Machine-learning estimates, not calculations

According to surrogate r²SCAN+rVV10, P-6m2 MoC(10-10) on Pm-3m MgAu(100) has a separation work of 2.9 J/m2.

At the surrogate r²SCAN+rVV10 level, YIr2 (111) (Fd-3m) grown on TaSi2 (10-10) (P6_422) shows a separation work of 4.24 J/m2.

According to surrogate r²SCAN+rVV10, RbLuO2 (10-14) (R-3m) grown on Ca2PI (10-14) (R-3m) has a separation work of 0.56 J/m2.

According to surrogate r²SCAN+rVV10, Pt2B (0001) (P6_3/mmc) grown on PtTe2 (0001) (P-3m1) has a separation work of 1.8 J/m2.

At the surrogate r²SCAN+rVV10 level, YbIn (110) (Pm-3m) grown on Y2MoO6 (110) (C2/c) (remark: this method failed a lab check: work of separation) shows a separation work of 1.61 J/m2.

At the surrogate r²SCAN+rVV10 level, TaNi2 (110) (I4/mmm) grown on SrTl (111) (Pm-3m) shows a separation work of 2.16 J/m2.

At the surrogate r²SCAN+rVV10 level, I4/mcm Cr5B3(112) on Pm-3m MgPd(100) shows a separation work of 3.65 J/m2.

According to surrogate r²SCAN+rVV10, Cmcm ScGe2(010) on F-43m TiPtGe(100) (remark: this method failed a lab check: work of separation) has a separation work of 2.67 J/m2.

According to surrogate r²SCAN+rVV10, F-43m TiNiSn(110) on Pa-3 PtP2(110) has a separation work of 3.35 J/m2.

At the surrogate r²SCAN+rVV10 level, LiPb (11-20) (R-3m) grown on BaMoO3 (100) (Pm-3m) shows a separation work of 1.29 J/m2.

According to surrogate r²SCAN+rVV10, InAs (111)A (F-43m) grown on Bi2Te3 (0001) (R-3m) has a separation work of 0.47 J/m2.

According to surrogate r²SCAN+rVV10, HfH2 (101) (I4/mmm) grown on Nb3S4 (11-20) (P6_3/m) has a separation work of 1.39 J/m2.

At the surrogate r²SCAN+rVV10 level, TaTe4 (100) (P4/mcc) grown on Ir (110) (Fm-3m) shows a separation work of 1.99 J/m2.

At the surrogate r²SCAN+rVV10 level, Nb2Se (001) (C2/m) grown on HfRu (100) (Pm-3m) shows a separation work of 2.9 J/m2.

According to surrogate r²SCAN+rVV10, CuAlO2 (10-10) (P6_3/mmc) grown on CdSiAs2 (110) (I-42d) has a separation work of 0.6 J/m2.

At the surrogate r²SCAN+rVV10 level, a film of Y (0001) on Al-terminated Ti2AlN (0001) (211 MAX structure) (remark: this method has passed no lab check, and failed one on pairs that react) shows an ideal work of separation (W_sep) of 2.78 J/m2.

According to surrogate r²SCAN+rVV10, LiF (100) (Fm-3m) grown on TaBO4 (110) (I4_1/amd) has a separation work of 0.58 J/m2.

At the surrogate r²SCAN+rVV10 level, Sr3V2O8 (0001) (R-3m) grown on YOF (0001) (R-3m) shows a separation work of 0.42 J/m2.

At the surrogate r²SCAN+rVV10 level, Na (110) (Im-3m) grown on Ti (10-10) (P6_3/mmc) shows a separation work of 1.21 J/m2.

According to surrogate r²SCAN+rVV10, YBO3 (100) (Cmcm) grown on RuSb2 (110) (Pnnm) has a separation work of 0.76 J/m2.

According to surrogate r²SCAN+rVV10, P63/mmc C(0001) on Fddd Sc2S3(001) (remark: this method failed a lab check: work of separation) has a separation work of 0.28 J/m2.

At the surrogate r²SCAN+rVV10 level, MoO3 (100) (Pnma) grown on ZnSb (100) (Pbca) shows a separation work of 0.35 J/m2.

At the surrogate r²SCAN+rVV10 level, VRh3 (111) (Pm-3m) grown on C (0001) (P6_3/mmc) shows a separation work of 0.69 J/m2.

At the surrogate r²SCAN+rVV10 level, Rh2P (110) (Fm-3m) grown on MnF2 (110) (P4_2/mnm) (remark: this method failed a lab check: work of separation) shows a separation work of 0.61 J/m2.

According to surrogate r²SCAN+rVV10, NdSe (100) (Fm-3m) grown on NbAu2 (11-20) (P6/mmm) has a separation work of 2.13 J/m2.

According to surrogate r²SCAN+rVV10, Cmce KO(010) on Pmn21 Cu2MgSiS4(110) has a separation work of 0.54 J/m2.

At the surrogate r²SCAN+rVV10 level, I4/mmm Pt2Si(101) on I4/m Ti5Se4(100) shows a separation work of 1.23 J/m2.

At the surrogate r²SCAN+rVV10 level, TaP (103) (I4_1md) grown on Sc4C3 (110) (I-43d) (remark: this method failed a lab check: work of separation) shows a separation work of 2.31 J/m2.

At the surrogate r²SCAN+rVV10 level, Cmcm ZrSi2(001) on P4/mmm MnIr(112) shows a separation work of 3.58 J/m2.

At the surrogate r²SCAN+rVV10 level, SrSnO3 (010) (Pnma) grown on SrO2 (001) (I4/mmm) shows a separation work of 0.71 J/m2.

According to surrogate r²SCAN+rVV10, NbC (100) (Fm-3m) grown on TiW (111) (Fd-3m) [bcc (111)] has a separation work of 3.78 J/m2.

According to surrogate r²SCAN+rVV10, Pnma TiSi(110) on Pm-3m PdCu3(110) has a separation work of 3.68 J/m2.